None of the values below was calculated or measured; each is a machine-learned estimate of what the named method would yield. Some random noise has been added.

Method: ML-estimated HSE06; property: binding energy (neutral pair from neutral constituents, positive = bound); structure: Cu on Si's site next to Y on Si's site in 4H-SiC (P63mc); value: 0.29 eV.
The ML-estimated HSE06 data give the binding energy of the complex (isolated defects minus complex) for neutral pair from neutral constituents for Te_{P}-N_{P} in gallium phosphide as about 1.02 eV.
For the E_bind for neutral pair from neutral constituents (energy cost of separating the pair) for the (V_As–Cu_i) defect complex in AlAs, the ML-estimated HSE06 value is about 1.9 eV.
For Si on Ti's site next to interstitial Li in tetragonal SrTiO3 (I4/mcm), ML-estimated HSE06 gives the E<sub>bind</sub> for neutral defects (energy cost of separating the pair) as about 0.7 eV.
We report the ML-estimated HSE06 binding energy (positive if they attract) (between neutral defects) for H at an interstitial site paired with a N-for-Se substitution in 2H-tungsten diselenide as 2.41 eV.
Question: For the selenium–sodium complex (Se_O–Na_i) in ZnGaInO4 (P2/m, No. 10, atomically ordered alloy), what is the binding energy (positive if they attract) (between neutral defects) in ML-estimated HSE06? Answer: -0.28 eV.
For Y on B's site next to interstitial B in BN (F-43m), the ML-estimated HSE06 E$_b$ (positive if bound) for neutral defects is about 1.0 eV.
This section concerns the Mo_i–Al_Hf center in zircon-type hafnium(IV) silicate, whose binding energy (positive if they attract) (between neutral defects) in ML-estimated HSE06 is about 6.02 eV.
In the case of Si at a site normally held by W immediately neighbouring one Ni atom adsorbed on the sheet in ML WSe2, the binding energy (energy released when two neutral defects form a neutral pair) from ML-estimated HSE06 is 3.44 eV.
